Surrogate-model predictions

compound; method; remark; work of separation [J/m²]
BaS3(100) (P-42_1m) grown on BeO(11-20) (P6_3mc); ML-estimated r2SCAN+rVV10; -; 0.36
NbRu(111) (P4/mmm) grown on Mg2Si(111) (Fm-3m); ML-estimated r2SCAN+rVV10; this method failed a lab check: work of separation; 3.39
TaSb2(10-1) (C2/m) grown on MoTe2(001) (P2_1/m); ML-estimated r2SCAN+rVV10; -; 0.34
V2AlC(0001) (P6_3/mmc) grown on PrB6(111) (Pm-3m); ML-estimated r2SCAN+rVV10; -; 4.05